These calculated values have been blurred a little, so none is exact

monoclinic HfO2, pair made of the fluorine interstitial and a nitrogen-on-oxygen substitution by approximate HSE06 hybrid DFT (remark: N_O–F_i(0) can rearrange into a lower defect; N_O–F_i can rearrange into a lower defect) -> (0/2-) transition level below the conduction band 3.06 eV
beta-Ga2O3 (C2/m), Be on Ga's site next to Be on Ga's site by approximate HSE06 hybrid DFT (remark: the host may rearrange around Be_Ga–Be_Ga(+1)) -> (+/0) donor level below the conduction band 2.74 eV
alpha-Al2O3 (R-3c), Zn on Al's site next to interstitial H by approximate HSE06 hybrid DFT -> (0/2-) transition level below the conduction band 2.02 eV